Rough figures, taken from calculations and perturbed at random

Formula, Space group, Case, Method, Remark, Result
4H-SiC, -, nearest-neighbor Sc_Si–F_C pair, approximate HSE06, -, transition level above valence band (0/-1) 3.06 eV
monoclinic HfO2, P21/c, Sn on Hf's site next to interstitial N, approximate HSE06, -, transition level above valence band (+2/+1) 1.88 eV
hexagonal BN, -, nearest-neighbor V_N–B_N pair, approximate HSE06, B_N–v_N(-2) has rearranged away from the named sites; B_N–v_N(-3) has rearranged away from the named sites; B_N–v_N(-3) may not be converged; at or just beyond a band edge in HSE06, transition level above valence band (-2/-3) 5.67 eV
wurtzite GaN, "P6₃mc, no. 186", nearest-neighbor Nᵢ–Nᵢ pair, approximate HSE06, at or just beyond a band edge in HSE06, transition level above valence band (0/-1) 3.49 eV
c-Si, -, nearest-neighbor Te_Si–Bi_Si pair, approximate HSE06, -, transition level above valence band (+3/+1) 0.08 eV